Output of a DFT surrogate for possibly hypothetical materials (not calculations)

crystal & space group & functional & predicted band gap [eV] \\
\hline
tetragonal MnHfSnO$_{6}$ & P4/mbm & ML-DFT-HSE06 & 2.66 \\
tetragonal Gd$_{12}$HfPtO$_{19}$ & P-4m2 & ML-DFT-HSE06 & 2.74 \\
monoclinic K$_{3}$Sn(HF$_{2}$)F$_{6}$ & C2/c & ML-HSEsol & 7.85 \\
monoclinic Na$_{2}$Pb$_{3}$S$_{4}$ & C2/m & an ML model of an optimally tuned hybrid with spin-orbit coupling & 1.94 \\